Machine-learning estimates, not calculations

Q: What does estimated HSE06 hybrid DFT give for chlorine in an interstitial position adjacent to chlorine replacing carbon in 4H-carborundum?
A: The binding energy Eb (positive = bound) for neutral pair from neutral constituents is 2.6 eV.

Task: estimate the ML-predicted HSE06 hybrid DFT result for Be on Hf's site next to La on Hf's site in HfO2 (Pca21).
Answer: binding energy Eb (positive = bound) for Be_Hf^{+} + La_Hf^{0} → (Be_Hf-La_Hf)^{+} 1.59 eV